compound, symmetry, case, method, remark, (1+/0) thermodynamic transition level above the valence band edge [eV]
ordered Ge₀.₂₅Si₀.₇₅O₂, No. 154, Bi at the Ge position, ML-DFT-HSE06, further charges may be stable, 2.60
Tl3In3As2S6, C2/c, interstitial As, ML-DFT-HSE06, further charges may be stable, 1.01
N₂ZnZr, No. 156, C at the N position, ML-DFT-HSE06, further charges may be stable, 0.38
Cd₂SeTe₂Zn, No. 36, Al at the Zn position, ML-DFT-HSE06, further charges may be stable, 1.73
La₂NbO₉Pb₂Sm, No. 2, Pb antisite on the La site, ML-DD-RSH-CAM, further charges may be stable; 4f levels left out, 1.17
ordered CdSn₀.₅Ge₀.₅P₂, No. 82, interstitial H, ML-DFT-HSE06, further charges may be stable, 1.35
AlN, No. 186, Si at the Al position, ML-DFT-HSE06, further charges may be stable, 5.41
Bi₂ClErO₄, No. 123, interstitial H, ML-r2SCAN with HSE06 band edges, further charges may be stable; 4f levels left out, 2.43
Cs₆Li₂Nb₂S₁₁Sn₂, No. 1, La at the Cs position, ML-r2SCAN+rVV10 with HSE06 band edges, further charges may be stable, 2.12
Ga2Te3, P61, Rh on Te's site, ML-r2SCAN with HSE06 band edges, further charges may be stable, 0.20
ordered Sc₀.₁₂₅Al₀.₈₇₅N, No. 8, Zr at the Sc position, ML-DFT-HSE06, further charges may be stable, 4.52
Ca3SiO, Imma, interstitial H, ML-DFT-HSE06, further charges may be stable, 0.55
AlO₄Ta, No. 13, Ta antisite on the Al site, ML-DFT-HSE06, further charges may be stable, 4.81
Al₅C₃N, No. 194, O at the N position, ML-r2SCAN with HSE06 band edges, further charges may be stable, 2.35
LaIn2GaN4, I-42m, interstitial N, ML-DFT-HSE06, further charges may be stable, 1.37
La₁₀S₁₉, No. 86, La antisite on the S site, ML-DFT-HSE06, further charges may be stable, 1.29
AuBaScSe₃, No. 63, F at the Se position, ML-r2SCAN+rVV10 with HSE06 band edges, further charges may be stable, 1.25
CsPt₂S₃, No. 166, N at the S position, ML-DD-RSH-CAM, further charges may be stable, 0.56
BrO₄Y₃, No. 63, Cl at the O position, ML-DFT-HSE06, further charges may be stable, 5.08
Ba₂HfO₄, No. 139, C at the O position, ML-DFT-HSE06, further charges may be stable, 2.53
BeGeSb₂, No. 122, Sb self-interstitial, ML-r2SCAN with HSE06 band edges, further charges may be stable, 0.19
O₁₁Pm₂Ti₄, No. 15, Ti antisite on the Pm site, ML-r2SCAN with HSE06 band edges, further charges may be stable; 4f levels left out, 3.71
Al₂Ca₃N₄, No. 15, Au at the Al position, ML-DD-RSH-CAM, further charges may be stable, 1.31
O₅Pb₂Zr, No. 139, Zr self-interstitial, ML-DD-RSH-CAM, further charges may be stable, 2.39